{"compound": "BaLaS6", "space_group": "P21/m", "method": "ML-r²SCAN shifted to the HSE06 gap + SOC", "direct absorption onset at α = 1 μm⁻¹ [eV]": 2.17}